Note: every value here is a machine-learned estimate of the named method's result; none was calculated or measured. Some random noise has been added.

With the ML-HSE06 hybrid DFT functional, the binding energy of the complex for neutral pair from neutral constituents (positive if bound) for La_Si-Nb_i in Si works out to 2.61 eV.
The entry for the Mg–Au complex (Mg_{Ge}–Au_{i}) in zinc blende SiGe (alloy in an ordered configuration) records the ML-HSE06 hybrid DFT pairing energy for neutral defects (isolated defects minus complex) as about 2.99 eV.
The short answer is that the ML-HSE06 hybrid DFT complex binding energy for neutral pair from neutral constituents (positive if bound) for interstitial C next to interstitial Mn in diamond cubic Si (Fd-3m) is 1.7 eV.
For the pairing energy for neutral pair from neutral constituents (positive means attraction) of a Re–N defect pair (Re_Ge–N_i) in zinc-blende SiGe (No. 216, chemically ordered alloy), ML-HSE06 hybrid DFT yields about 1.9 eV.
Checked the ML-HSE06 hybrid DFT pair binding energy (positive if bound) for neutral defects for Al on Si's site next to Zr on Si's site in zinc-blende SiGe (F-43m, an ordered alloy) and got 0.68 eV.
Estimated binding energy E_b (positive = bound) for neutral pair from neutral constituents for interstitial sulfur neighboring a manganese substitutional in α-Ge (ML-HSE06 hybrid DFT): 1.4 eV.
The ML-HSE06 hybrid DFT pair binding energy (positive = bound) for neutral defects for Nb_i–F_Si in zinc-blende SiGe (an ordered alloy) is 2.2 eV.
ML-HSE06 hybrid DFT puts the binding energy (neutral defects, > 0 is attractive) for Mn on Si's site next to interstitial F in diamond cubic Si (Fd-3m) at 0.8 eV.
Turning to the vacancy–rhenium complex (Va_Ge–Re_Si) in zinc-blende SiGe (modeled as an ordered alloy), the ML-HSE06 hybrid DFT binding energy (positive if they attract) (between neutral defects) amounts to 2.4 eV.
Method: ML-HSE06 hybrid DFT; property: binding energy (positive if they attract) (between neutral defects); structure: zinc in an interstitial position next to selenium at a substitutional site (Zn_i–Se_Ge) in α-germanium; value: about 1.4 eV.
